compound, space group, system, theory, remark, result
triclinic Er6MgCd2Si2Sn4, "P1, No. 1", -, ML-r²SCAN, -, bulk modulus B0 70 GPa
amorphous Ge50Zr29P10Ga11, -, -, ML-r²SCAN, a learned potential made the glass, formation energy -0.32 eV/atom
tetragonal FeCs2IF6, "I4/mmm, No. 139", -, ML-r2SCAN+U, -, average electron effective mass 8.0 m_0
rhombohedral V2LaSrKO8, "R3m, No. 160", -, ML-r²SCAN, -, bulk modulus B0 82 GPa
RhO7P2, Pmm2, -, ML-r²SCAN, -, plasma frequency ωp 1.22 eV
orthorhombic Sn2Mg5Ba, "Immm, No. 71", (103) surface, ML-RPBE, -, RPBE Ead(CO) -0.51 eV
ZnZr3O8, Iba2, "Zr and Zn on each other's sites, charge: 0", ML-r2SCAN+U, -, energy cost of swapping two nearby atoms 0.48 eV
orthorhombic Ni5YB2, "Immm, No. 71", -, "ML-r2SCAN, quasi-harmonic to first order", -, r²SCAN orientation-averaged coefficient of linear thermal expansion at 300 K 10.0 ppm/K
F-43m BeS(110) on Pm-3m LaB6(111), -, -, ML-r2SCAN+rVV10, this method failed a lab check, work of separation 0.68 J/m^2
Si (001)–PdSb2 interface, -, -, ML-r²SCAN, -, interface energy E_int 0.77 J/m^2
monoclinic InRb4Br5, "P2_1, No. 4", -, ML-r2SCAN+rVV10, -, average electron effective mass 1.04 m_0
tetragonal Sn2InZnBa, "I-4m2, No. 119", "Sn vacancy hopping, path: the easiest", ML-r2SCAN on a learned potential's paths, -, migration energy 0.49 eV
SrCaH4, P4/nmm, (001) surface, ML-r²SCAN, -, IP 4.14 eV
melt-quenched amorphous Al0.37Si0.34Mg0.29O1.525, -, -, ML-r²SCAN, a learned potential made the glass, formation energy -3.00 eV/atom
cubic MnCo3N, "Pm-3m, No. 221", -, ML-r²SCAN, -, plasma frequency ωp 3.29 eV
orthorhombic CdZn2Ba3K3Te3P3, "Cmc2_1, No. 36", (110) surface, ML-r2SCAN+rVV10, -, IP 3.56 eV
"KTaO3/K0.5Ag0.5Nb0.5Sb0.5O3 heterojunction, coherently strained to (001)-oriented BaSn0.25Ti0.75O3", -, -, an ML model of a dielectric-dependent hybrid + SOC, this method failed a lab check, valence-band edge of KTaO3 above that of K0.5Ag0.5Nb0.5Sb0.5O3 -0.12 eV
hexagonal Ag5Cu2FeLaBa, "P6_3mc, No. 186", -, ML-r²SCAN, -, resistivity ρ at 300 K 43.2 μΩ cm
tetragonal GeV2MoO10, "P4/n, No. 85", -, ML-r2SCAN+U, -, E_form -2.08 eV/atom
orthorhombic Pd2Ba3Se, "Cmmm, No. 65", -, ML-GGA-PBEsol, -, predicted Eg 0.00 eV
"KSbO3/KNbxSb1−xO3 (x = 0.5) heterojunction, coherently strained to (001)-oriented KTa0.5Nb0.5O3", -, -, an ML model of a dielectric-dependent hybrid + SOC, this method failed a lab check, valence-band edge of KSbO3 above that of KNb0.5Sb0.5O3 0.10 eV
Ir(111) on YTaO4(−111) (M′-fergusonite structure), -, -, ML-r2SCAN+rVV10 with HSE06 band edges, -, Schottky barrier height for electrons 2.41 eV
tetragonal sodium tetrahydridoborate, "P4_2/nmc, No. 137", Ca_Na, ML-DD-RSH-CAM, further charges may be stable, (1+/0) donor level above the valence band 7.98 eV
monoclinic strontium tantalum oxynitride, "C2, No. 5", "(001) surface, from the bulk band edges", ML-HSE, -, IP 4.73 eV